Machine-learning estimates, not calculations

Within ML-estimated r2SCAN+rVV10, tetragonal Ta2B(001) on top of hexagonal GdInO3(10-10) (remark: this method failed a lab check: work of separation) is found to have a work per unit area to separate the interface into two free surfaces of 2.56 J m⁻².
Within ML-estimated r2SCAN+rVV10, cubic BP(110) on top of tetragonal BaHCl(001) is found to have a work per unit area to separate the interface into two free surfaces of 0.31 J m⁻².
orthorhombic FeB(001) on top of cubic LaZn(110) was studied in ML-estimated r2SCAN+rVV10, where its work per unit area to separate the interface into two free surfaces equals 2.86 J m⁻².
Within ML-estimated r2SCAN+rVV10, Cmcm ScGe(001) on Pm-3m LiTl(100) is found to have a work per unit area to separate the interface into two free surfaces of 1.2 J m⁻².
cubic RuAl(100) on top of hexagonal WC(11-20) was studied in ML-estimated r2SCAN+rVV10, where its work per unit area to separate the interface into two free surfaces equals 5.98 J m⁻².
Within ML-estimated r2SCAN+rVV10, hexagonal NiSb(10-10) on top of cubic YB12(110) is found to have a work per unit area to separate the interface into two free surfaces of 2.13 J m⁻².
Within ML-estimated r2SCAN+rVV10, cubic PdAs2(110) on top of cubic Sc3InN(110) is found to have a work per unit area to separate the interface into two free surfaces of 2.81 J m⁻².
I4/mcm Mo5Si3(100) on I4/mmm Sr4P2O(001) was studied in ML-estimated r2SCAN+rVV10 (remark: this method failed a lab check: work of separation), where its work per unit area to separate the interface into two free surfaces equals 1.78 J m⁻².
Within ML-estimated r2SCAN+rVV10, R-3m KLaO2(0001) on Pna21 ZnCl2(010) is found to have a work per unit area to separate the interface into two free surfaces of 0.3 J m⁻².
Within ML-estimated r2SCAN+rVV10, P63/mmc Hf(10-11) on Pm-3m TmAu(110) is found to have a work per unit area to separate the interface into two free surfaces of 2.88 J m⁻².
cubic Pd(100) on top of orthorhombic MoGe2(101) was studied in ML-estimated r2SCAN+rVV10, where its work per unit area to separate the interface into two free surfaces equals 3.87 J m⁻².
Within ML-estimated r2SCAN+rVV10, orthorhombic BiGaO3(100) on top of orthorhombic PtF4(010) is found to have a work per unit area to separate the interface into two free surfaces of 1.06 J m⁻².